ML-HSE predicts that an aluminum-on-zinc substitution (Al(Zn)) in HgZn4S5 (P-43m, #215) (remark: further charges may be stable) has a transition level above valence band (+1/0) of 2.4 eV.

ML-HSE predicts that a lanthanum-on-calcium substitution (La(Ca)) in CaBi2Ta2O9 (calcium bismuth tantalate) (Cmc2_1, #36) (remark: further charges may be stable) has a transition level above valence band (+1/0) of 4.1 eV.

ML-HSE predicts that the calcium self-interstitial (Ca(i)) in Ca4As2O (I4/mmm, #139) (remark: further charges may be stable) has a transition level above valence band (+1/0) of 2.0 eV.

ML-HSE gives an antimony-on-germanium substitution (Sb(Ge)) in CuGeAsSe (Pca2_1, #29) (remark: further charges may be stable) a transition level above valence band (+1/0) of 0.5 eV.

ML-r2SCAN+rVV10 with HSE06 band edges gives a vanadium-on-tin substitution in SnTe2 (tin ditelluride) (Fdd2, #43) (remark: further charges may be stable) a transition level above valence band (+1/0) of 0.2 eV.

ML-r2SCAN with HSE06 band edges gives V on Mg's site in BaMg3TiN4 (Cm) (remark: further charges may be stable) a transition level above valence band (+1/0) of 2.7 eV.

ML-r2SCAN+rVV10 with HSE06 band edges gives interstitial In in K2Li4In3Bi2AuS12 (Cm) (remark: further charges may be stable) a transition level above valence band (+1/0) of 1.4 eV.

ML-r2SCAN+rVV10 with HSE06 band edges predicts that a bromine-on-sulfur substitution (Br(S)) in Bi2AsS2 (C2/m, #12) (remark: further charges may be stable) has a transition level above valence band (+1/0) of 0.6 eV.

ML-r2SCAN with HSE06 band edges gives a carbon-on-oxygen substitution (C(O)) in NaAt·2H2O (P-1, #2) (remark: further charges may be stable) a transition level above valence band (+1/0) of 1.5 eV.

ML-DD-RSH-CAM predicts that a magnesium-on-palladium substitution (Mg(Pd)) in PdS (palladium sulfide) (P4_2/m, #84) (remark: further charges may be stable) has a transition level above valence band (+1/0) of 0.2 eV.

ML-r2SCAN with HSE06 band edges predicts that the hydrogen interstitial (H(i)) in CoPAs (P2_1/c, #14) (remark: further charges may be stable) has a transition level above valence band (+1/0) of 0.5 eV.

ML-HSE gives Ge on Ag's site in Ag2PO3F (C2/c) (remark: further charges may be stable) a transition level above valence band (+1/0) of 2.3 eV.